Calculated results with some random noise added

[approximate r2SCAN meta-GGA] HfO2 (space group Pca21), Co migration by the interstitial mechanism, polar orthorhombic, charge 0, unpaired electrons: 1: migration energy along [0 0 1] = 1.61 eV
[approximate HSE06 hybrid DFT] cubic Y2O3 (space group Ia-3), Hf on Y's site next to a vacancy of O: binding energy for EF at the CBM (energy released on pairing) = 0.27 eV
[approximate HSE06 hybrid DFT] α-Al2O3 (space group R-3c), Mg on Al's site next to interstitial Cu (remark: Mg_Al–Cu_i(+2) can rearrange into a lower defect; Mg_Al–Cu_i can rearrange into a lower defect): binding energy for Mg(Al)⁻ + Cu(i)³⁺ -> (Mg(Al)-Cu(i))²⁺ (energy released on pairing) = 1.91 eV
[approximate HSE06 hybrid DFT] ordered Hf0.5Zr0.5O2 (space group Pc), complex of substitutional F on the O site and an interstitial H atom, modeled as an ordered alloy: (0/2-) thermodynamic transition level above the valence band edge = 5.26 eV